Estimated by a model fitted to DFT

wurtzite gallium nitride, Mn_{Ga}-Cᵢ pair | ML-predicted HSE06 | binding energy (positive if they attract) (Fermi level at the conduction band's bottom) 0.72 eV
monoclinic hafnium oxide, Crᵢ-Hᵢ pair | ML-estimated HSE06 | binding energy (positive if they attract) (Cr_i(0) + H_i(-1) → Cr_i–H_i(-1)) 0.54 eV